Estimated by a model fitted to DFT

monoclinic HfO₂ [P2₁/c], pair made of a La-on-Hf substitution and a Cr interstitial defect by surrogate hybrid DFT (HSE06) (remark: shallow levels aren't counted) → transition level above valence band (-1/-2) 5.08 eV
alpha-Al₂O₃, pair made of a Li-on-Al substitution and a P-on-Al substitution by ML-predicted hybrid DFT (HSE06) (remark: shallow levels aren't counted) → transition level above valence band (+2/+1) 0.59 eV
hexagonal La₂O₃ [P3̄m1], pair made of an As-on-La substitution and a Cu interstitial defect by ML-hybrid DFT (HSE06) (remark: shallow levels aren't counted) → transition level above valence band (+4/+3) 1.64 eV
alpha-SnO, pair made of a Fe interstitial defect and a Na interstitial defect by ML-hybrid DFT (HSE06) (remark: shallow levels aren't counted) → transition level above valence band (+3/+2) 0.31 eV
diamond cubic Si, pair made of a substitutional Ag impurity and a substitutional Ag impurity by surrogate hybrid DFT (HSE06) (remark: shallow levels aren't counted) → transition level above valence band (+1/0) 0.08 eV
beta-Ga2O3 [C2/m], F on O's site next to interstitial Ga by ML-hybrid DFT (HSE06) (remark: shallow levels aren't counted) → transition level above valence band (+2/0) 3.97 eV
HfSiO4 [I41/amd], Mg on Si's site next to P on Si's site by estimated hybrid DFT (HSE06) (remark: shallow levels aren't counted) → transition level above valence band (+1/0) 1.23 eV
α-quartz GeO₂ [P3₁21], pair made of an Al-on-Ge substitution and a Fe-on-Ge substitution by ML-estimated hybrid DFT (HSE06) (remark: shallow levels aren't counted) → transition level above valence band (0/-1) 2.06 eV
monoclinic ZrO₂ [P2₁/c], pair made of a C-on-Zr substitution and a Hf-on-Zr substitution by estimated hybrid DFT (HSE06) (remark: shallow levels aren't counted) → transition level above valence band (+3/+1) 0.43 eV
4H-SiC, pair made of a N-on-Si substitution and an O-on-C substitution by ML-hybrid DFT (HSE06) (remark: shallow levels aren't counted) → transition level above valence band (+2/+1) 0.48 eV
BN [F4̄3m], pair made of a F-on-N substitution and a F-on-N substitution by ML-estimated hybrid DFT (HSE06) (remark: shallow levels aren't counted) → transition level above valence band (+2/+1) 3.23 eV
ZnGaInO₄ [P2/m], pair made of a Ta-on-In substitution and a Zn vacancy defect, alloy with ordered site occupancy by surrogate hybrid DFT (HSE06) (remark: shallow levels aren't counted) → transition level above valence band (+1/0) 0.62 eV